ML-r2SCAN meta-GGA predicts that BAsO3Se (P2_1) has an estimated bandgap energy of 2.30 eV.

ML-r2SCAN meta-GGA predicts that Ga5Cu3Ag12BPt6 (C2/m) has an estimated bandgap energy of 0.00 eV.

ML-r2SCAN+U predicts that Mg4LiO5 (C2/m) has an estimated bandgap energy of 0.59 eV.

ML-r2SCAN meta-GGA predicts that Ba3W2O6Se (I4/mmm) has an estimated bandgap energy of 0.00 eV.